Estimates for ideal, clean interfaces

ML-r2SCAN+rVV10 run on Ba(110)–Sc-terminated ScB2(11−21) (aluminium diboride structure) interface (remark: this method has passed no lab check, and failed one on pairs that react) finished: ideal work of separation (W_sep) = 1.15 J/m^2
ML-r2SCAN+rVV10 run on I4/mcm Ta2Si(112) on Pm-3m HfIr3(111) finished: separation work = 5.13 J/m^2
ML-r2SCAN+rVV10 run on Na3Sb(0001) on a Te2O5(001) substrate finished: separation work = 1.57 J/m^2
ML-r2SCAN+rVV10 run on Pt(100) on an Ac(110) substrate finished: separation work = 4.11 J/m^2
ML-r2SCAN+rVV10 run on Ag(001) on Ca-ended CaSnO3(010) (orthorhombic perovskite structure) (remark: this method failed a lab check: a work of adhesion's change between two substrates) finished: ideal work of separation (W_sep) = 0.75 J/m^2
ML-r2SCAN+rVV10 run on Zr3O(10-11) on a MoC(10-10) substrate finished: separation work = 4.46 J/m^2
ML-r2SCAN+rVV10 run on Rh(100) on a VRh3(110) substrate finished: separation work = 5.57 J/m^2
ML-r2SCAN+rVV10 run on Pnma CaSnO3(010) on Fd-3m CoAl2O4(100) finished: separation work = 2.83 J/m^2
ML-r2SCAN+rVV10 run on Im-3m Li(110) on Pm-3m ScAl3(111) finished: separation work = 1.55 J/m^2
ML-r2SCAN+rVV10 run on Zr(0001) on WO2(100) (tugarinovite structure) (remark: this method has passed no lab check, and failed one on pairs that react) finished: ideal work of separation (W_sep) = 3.4 J/m^2
ML-r2SCAN+rVV10 run on IrGe(101) on a hexagonal YSi2(11-20) substrate finished: separation work = 2.48 J/m^2
ML-r2SCAN+rVV10 run on monoclinic BiVO4(010) on a K2SnCl6(100) substrate finished: separation work = 0.3 J/m^2